Estimated by a model fitted to DFT

Q: What does ML-HSE06 give for the Li interstitial as a nearest neighbour of a single C atom replacing Hf in monoclinic HfO2 (remark: shallow levels aren't counted)?
A: The (+3/+2) level measured from the valence band maximum is 0.17 eV.

Q: What does ML-estimated HSE06 give for Zr occupying one Ga site with the Na_Ga substitutional defect as its nearest neighbour in zinc-blende GaAs (F-43m) (remark: shallow levels aren't counted)?
A: The thermodynamic 0/-1 level above the valence band is 0.07 eV.

Q: What does estimated HSE06 give for substitutional S on the O site and Li at an interstitial site side by side in bixbyite In2O3 (remark: shallow levels aren't counted)?
A: The transition level above valence band (+3/+1) is 1.26 eV.

Q: What does surrogate HSE06 give for the Ga_Ge-Li_Ge complex in rutile GeO2 (P42/mnm) (remark: shallow levels aren't counted)?
A: The +1/0 charge-state transition energy above the VBM is 0.4 eV.

Q: What does ML-HSE06 give for a single C atom replacing Si immediately neighbouring the Mg_Si substitutional defect in β-Si3N4 (remark: shallow levels aren't counted)?
A: The thermodynamic -2/-4 level above the valence band is 5.07 eV.

Task: estimate the ML-predicted HSE06 result for a nearest-neighbor pair of Si on the O site and an As_Ga substitution in β-Ga2O3 (remark: shallow levels aren't counted).
Answer: thermodynamic +4/+2 level above the valence band 1.73 eV

Q: What does surrogate HSE06 give for Cl on C's site next to a vacancy of C in diamond (remark: shallow levels aren't counted)?
A: The thermodynamic -1/-2 level above the valence band is 5.24 eV.

Q: What does estimated HSE06 give for an oxygen interstitial beside a lithium interstitial in α-quartz SiO2 (remark: shallow levels aren't counted)?
A: The thermodynamic 0/-1 level above the valence band is 3.18 eV.

Q: What does ML-estimated HSE06 give for the nearest-neighbour configuration of a single In vacancy and a single Mo atom replacing Ga in CuAu-type InGaAs2 (an ordered alloy) (remark: shallow levels aren't counted)?
A: The -1/-2 ionization level above the VBM is 0.54 eV.

Q: What does ML-predicted HSE06 give for a N_i interstitial beside In in place of one Si atom in silicon (remark: shallow levels aren't counted)?
A: The energy of the 0/-1 transition above the valence band top is 1.12 eV.

Task: estimate the ML-HSE06 result for Be on Sr's site next to interstitial K in tetragonal SrTiO3 (I4/mcm) (remark: shallow levels aren't counted).
Answer: ε(+2/+1) referenced to the valence band edge 0.48 eV

Task: estimate the estimated HSE06 result for Be at an Al site next to a N atom at an interstitial site in rhombohedral LaAlO3 (remark: shallow levels aren't counted).
Answer: ε(0/-1) referenced to the valence band edge 2.69 eV

Task: estimate the estimated HSE06 result for a nearest-neighbor pair of a H atom at an interstitial site and B on the Sc site in bixbyite Sc2O3 (remark: shallow levels aren't counted).
Answer: +1/-1 charge-state transition energy above the VBM 3.7 eV

Q: What does ML-estimated HSE06 give for the Cu_Hf-La_Hf complex in HfZrO4 (Pc) (an ordered alloy) (remark: shallow levels aren't counted)?
A: The transition level above valence band (-3/-4) is 3.1 eV.

Task: estimate the ML-estimated HSE06 result for substitutional Be on the Si sublattice beside As at a Si site in ZrSiO4 (I41/amd) (remark: shallow levels aren't counted).
Answer: ε(+2/+1) referenced to the valence band edge 0.32 eV

Q: What does surrogate HSE06 give for the La_Ga-Be_i pair in wurtzite GaN (remark: shallow levels aren't counted)?
A: The +1/0 charge-state transition energy above the VBM is 3.19 eV.

Q: What does estimated HSE06 give for a complex of In replacing a Ti atom and interstitial Li in anatase TiO2 (remark: shallow levels aren't counted)?
A: The +2/+1 thermodynamic level (from VBM) is 0.64 eV.

Task: estimate the estimated HSE06 result for B on the Si sublattice adjacent to K at a site normally held by Si in 4H-SiC (P63mc) (remark: shallow levels aren't counted).
Answer: transition level above valence band (-3/-4) 2.88 eV

Task: estimate the estimated HSE06 result for interstitial Co next to the Ga_Cu substitutional defect in cuprite Cu2O (remark: shallow levels aren't counted).
Answer: transition level for +2/+1 relative to the VBM 0.53 eV

Task: estimate the ML-HSE06 result for a nearest-neighbor pair of an iron interstitial and an extra, interstitial carbon atom in monoclinic ZrO2 (remark: shallow levels aren't counted).
Answer: transition level above valence band (+1/0) 3.06 eV

Q: What does estimated HSE06 give for Sr on Al's site next to Y on Al's site in 2H-AlN (remark: shallow levels aren't counted)?
A: The thermodynamic charge transition level (+2/+1) from the valence band is 0.04 eV.

Task: estimate the ML-HSE06 result for the nearest-neighbour pair of Mo on the Al sublattice and the Cu_Al substitutional defect in α-Al2O3 (remark: shallow levels aren't counted).
Answer: transition level above valence band (0/-1) 3.72 eV

Task: estimate the ML-estimated HSE06 result for a nearest-neighbor pair of molybdenum replacing a boron atom and substitutional arsenic on the boron sublattice in bulk hexagonal BN (remark: shallow levels aren't counted).
Answer: transition level above valence band (+4/+3) 0.16 eV

Q: What does ML-estimated HSE06 give for the first-neighbour pair formed by Ag at a site normally held by Ca and Y on the Ca sublattice in fluorite CaF2 (remark: shallow levels aren't counted)?
A: The location of ε(-1/-2) above the valence band edge is 9.06 eV.